{"compound": "ZrGe2(001) with an Ag2O3(110) overlayer, lattice match 3", "method": "ML-r2SCAN+rVV10", "remark": "this method failed a lab check", "work of separation [J/m²]": 5.47}